Estimated by a model fitted to DFT

Q: What does surrogate r2SCAN+rVV10 give for the orthorhombic CaAg (111)/2H-AgAlO2 (10-10) interface (remark: this method failed a lab check: work of separation)?
A: The work of separation per unit area is 1.69 J m-2.

Task: estimate the surrogate r2SCAN+rVV10 result for the MAX-phase Ti2AlN (10-10)/cubic Fe (100) interface.
Answer: work of separation per unit area 2.87 J m-2

Task: estimate the surrogate r2SCAN+rVV10 result for Fm-3m SrCl2(111) on P63mc ZnS(0001)A.
Answer: work of separation per unit area 0.48 J m-2

Q: What does surrogate r2SCAN+rVV10 give for the ferroelectric orthorhombic HfO2 (110)/orthorhombic InI (010) interface?
A: The work of separation per unit area is 0.83 J m-2.

Q: What does surrogate r2SCAN+rVV10 give for the cubic AuZn (110)/tetragonal CuInS2 (101) interface (remark: this method failed a lab check: work of separation)?
A: The work of separation per unit area is 1.1 J m-2.

Q: What does surrogate r2SCAN+rVV10 give for the cubic MgTe2 (110)/orthorhombic SrGd2O4 (001) interface?
A: The work of separation per unit area is 0.68 J m-2.

Task: estimate the surrogate r2SCAN+rVV10 result for a film of Al (111) on BaO-terminated BaSnO3 (001) (remark: this method failed a lab check: a work of adhesion's change between two substrates).
Answer: interface separation energy 1.07 J m-2

Task: estimate the surrogate r2SCAN+rVV10 result for the rutile RuO2 (100)/trigonal Si3N4 (10-10) interface (remark: this method failed a lab check: work of separation).
Answer: work of separation per unit area 4.99 J m-2

Task: estimate the surrogate r2SCAN+rVV10 result for the L21 Co2FeGa (100)/hexagonal Hf (0001) interface.
Answer: work of separation per unit area 4.86 J m-2

Q: What does surrogate r2SCAN+rVV10 give for the tetragonal Ti2N (210)/monoclinic CoGe (001) interface?
A: The work of separation per unit area is 4.32 J m-2.

Q: What does surrogate r2SCAN+rVV10 give for Pnma CaZrO3(100) on P-43m Cu3NbS4(110)?
A: The work of separation per unit area is 0.96 J m-2.

Q: What does surrogate r2SCAN+rVV10 give for the trigonal Zr5Te6 (10-10)/cubic Mo3Ge (111) interface?
A: The work of separation per unit area is 2.71 J m-2.